Estimated by a model fitted to DFT

With estimated r2SCAN+rVV10, we obtain for a Nb2Se(100) (C2/m)/ZnV2O6(10-1) (C2/m) junction (remark: this method failed a lab check: work of separation) a work of separation per unit area of 2.35 J/m². Calculations on a GaP(110) (F-43m)/Na4OI2(001) (I4/mmm) junction with estimated r2SCAN+rVV10 yield a work of separation per unit area of 0.22 J/m². With estimated r2SCAN+rVV10, we obtain for a MgTe2O5(110) (Pbcn)/PbSe(100) (Fm-3m) junction a work of separation per unit area of 0.53 J/m². With estimated r2SCAN+rVV10, we obtain for a Ba2CaWO6(112) (I4/m)/BeTe(110) (F-43m) junction a work of separation per unit area of 1.17 J/m².